Machine-learning estimates, not calculations

| Compound | Space group | System | Method | Result |
|---|---|---|---|---|
| theta-Al2O3 | - | nearest-neighbor pair of a C interstitial and a Zn_Al substitution | estimated HSE06 | binding energy of the complex formed via Zn_Al(-1) + C_i(+2) → Zn_Al–C_i(+1) 1.75 eV |
| wurtzite ZnO | P63mc | Si on Zn's site next to Zr on Zn's site | ML-estimated HSE06 | fixed-charge binding energy (q = +4) -1.65 eV |
| bixbyite Sc2O3 | - | substitutional selenium on the oxygen sublattice paired with a V_Sc vacancy | estimated HSE06 | complex binding energy for total charge 0 4.34 eV |
| 2H-AlN | - | In replacing an Al atom paired with a Na atom occupying an Al site | ML-predicted HSE06 | binding energy (positive if they attract) (In_Al(0) + Na_Al(-1) → In_Al–Na_Al(-1)) 0 eV |
| zinc-blende GaSb | F-43m | substitutional fluorine on the antimony sublattice paired with rhenium at a gallium site | estimated HSE06 | equilibrium binding energy at the valence band's top 0.25 eV |
| zinc-blende BAs | - | Be on B's site next to Cu on B's site | ML-estimated HSE06 | binding energy (Fermi level at mid-gap) -0.25 eV |
| cubic BN | - | single Mn interstitial directly beside a single Zn atom replacing B | estimated HSE06 | binding energy (positive if they attract) (between neutral defects) 4.73 eV |
| 4H-SiC | P63mc | nearest-neighbour configuration of Zn occupying one Si site and P on the C sublattice | ML-estimated HSE06 | binding energy (positive if they attract) (Fermi level at the conduction band's bottom) 1.32 eV |
| bixbyite In2O3 | Ia-3 | C on O's site next to Sb on In's site | ML-HSE06 | energy released by the reaction C_O(+2) + Sb_In(+2) + 4 e⁻ → C_O–Sb_In(0) 1.06 eV |
| cassiterite (SnO2) | - | Ge_Sn-Se_O pair | ML-HSE06 | pair binding energy (Ge_Sn(0) + Se_O(+4) → Ge_Sn–Se_O(+4)) 0.96 eV |
| diamond | - | P_C-F_i complex | ML-estimated HSE06 | Fermi-level-dependent binding energy at mid-gap 0.97 eV |
| hafnon (HfSiO4) | - | nearest-neighbor pair of an extra, interstitial H atom and substitutional Sn on the Hf sublattice | estimated HSE06 | binding energy (positive if they attract) (between neutral defects) 1.52 eV |
| silicon | - | nearest-neighbour configuration of a single Sb atom replacing Si and O on the Si sublattice | estimated HSE06 | binding energy (positive if they attract) (O_Si(-1) + Sb_Si(+1) + e⁻ → O_Si–Sb_Si(-1)) 1.58 eV |
| baddeleyite-type HfO2 | - | nearest-neighbour pair of Si substituting for Hf and an extra Li atom between lattice sites | ML-estimated HSE06 | reaction energy gain for Si_Hf(0) + Li_i(+1) → Si_Hf–Li_i(+1) 0.9 eV |
| cubic aluminium arsenide | - | pair made of a vanadium interstitial defect and aluminum-site carbon | ML-predicted HSE06 | binding energy Eb (positive if bound) for C(Al)^+ + vanadium(i)^2+ → (C(Al)–vanadium(i))^3+ -0.28 eV |
| InGaZnO4 | P2/m | nearest-neighbor pair of a Ti_Zn substitution and silver in place of one indium atom, an ordered alloy | ML-HSE06 | binding energy in the neutral charge state 5.16 eV |
| β-Ga2O3 | C2/m | Na_Ga-Se_O pair | ML-HSE06 | binding energy for E_F pinned at the conduction band's bottom 0.18 eV |
| ceria (CeO2) | - | Al on the Ce sublattice directly beside Hf on the Ce sublattice | surrogate HSE06 | neutral-state association energy 0.34 eV |
| wurtzite GaN | - | Ca_Ga substitutional defect and La occupying one Ga site on neighbouring sites | ML-HSE06 | E_B (neutral) 0.22 eV |
| zinc-blende GaAs | - | Sc in place of one Ga atom beside As substituting for Ga | ML-estimated HSE06 | stabilization energy of the pair in As_Ga(+2) + Sc_Ga(0) → As_Ga–Sc_Ga(+2) 0.04 eV |
| baddeleyite (ZrO2) | - | Nb substituting for Zr adjacent to Mn occupying one Zr site | ML-HSE06 | fixed-charge binding energy for Mn_Zr(-2) + Nb_Zr(+1) → Mn_Zr–Nb_Zr(-1) 0.57 eV |
| molybdenite (MoS2) | P63/mmc | nearest-neighbour pair of Re substituting for Mo and the As-on-S substitution | estimated HSE06 | binding energy for E_F pinned at the conduction band's bottom 0.27 eV |
| wurtzite BeO | - | Ga on Be's site next to interstitial Na | ML-HSE06 | binding energy (attraction positive) for Ga_Be(-1) + Na_i(+1) → Ga_Be–Na_i(0) 1.39 eV |
| hexagonal La2O3 | P-3m1 | nearest-neighbour configuration of one Nb atom in place of a host La atom and Hf substituting for La | ML-HSE06 | energy lowering upon pairing, Hf_La(+1) + Nb_La(+1) → Hf_La–Nb_La(+2) 0.19 eV |